Learned estimates of DFT results for known or invented materials

When K2SrMo2PbO9 [C2/m] is calculated with ML-HSE06, the ε_∞ is 3.3.

We ran ML-r2SCAN on RbKHfTe3 [Cmcm] and found that its r2SCAN-calculated ε_inf is 6.1.

We ran ML-r2SCAN on NaAs2 [P21/c] and found that its ε_∞ is 9.

When AlRuSbO6 [R3c] is calculated with ML-HSE06, the ε_∞ is 5.3.